Surrogate-model predictions

{"formula": "NbPd₃ (001) (I4/mmm)/KMgF₃ (100) (Pm-3m) interface", "xc": "estimated r2SCAN+rVV10", "remark": "this method failed a lab check: work of separation", "work per unit area to separate the interface into two free surfaces [J/m2]": 1.1}
{"formula": "Na₃OCl (100) (Pm-3m)/NaI (100) (Fm-3m) interface", "xc": "estimated r2SCAN+rVV10", "work per unit area to separate the interface into two free surfaces [J/m2]": 0.9}
{"formula": "P6/mmm HfB2(0001) on Fm-3m TaN(100)", "xc": "estimated r2SCAN+rVV10", "work per unit area to separate the interface into two free surfaces [J/m2]": 4.1}
{"formula": "CoGa (110) (Pm-3m)/HfIr₃ (100) (Pm-3m) interface", "xc": "estimated r2SCAN+rVV10", "work per unit area to separate the interface into two free surfaces [J/m2]": 4.6}
{"formula": "Im-3m W(111) on P6/mmm SrPd5(11-21)", "xc": "estimated r2SCAN+rVV10", "work per unit area to separate the interface into two free surfaces [J/m2]": 4}
{"formula": "PrPt₂ (100) (Fd-3m)/Mo₂GaC (0001) (P6₃/mmc) interface", "xc": "estimated r2SCAN+rVV10", "work per unit area to separate the interface into two free surfaces [J/m2]": 3.8}
{"formula": "Nb₅B₆ (010) (Cmmm)/TiAl₃ (101) (I4/mmm) interface", "xc": "estimated r2SCAN+rVV10", "work per unit area to separate the interface into two free surfaces [J/m2]": 4}
{"formula": "LaGaO₃ (120) covered by Y (0001)", "xc": "estimated r2SCAN+rVV10", "remark": "this method failed a lab check: a work of adhesion's change between two substrates", "reversible work per unit area to separate the interface into two free surfaces [J/m2]": 2.9}